Surrogate-model predictions

I4/mmm In(101) on R-3m RbDyO2(10-11)
functional: surrogate r²SCAN+rVV10
remark: this method failed a lab check: work of separation
ideal work of separation: 0.46 J/m^2

P4/nmm AgLaOS(001) on P63/mmc CuAlO2(10-10)
functional: surrogate r²SCAN+rVV10
ideal work of separation: 0.73 J/m^2

Fe(111)/PdSi(101) interface
functional: surrogate r²SCAN+rVV10
ideal work of separation: 3.98 J/m^2

TiGe2(010)/GaF3(0001) interface
functional: surrogate r²SCAN+rVV10
remark: this method failed a lab check: work of separation
ideal work of separation: 1.66 J/m^2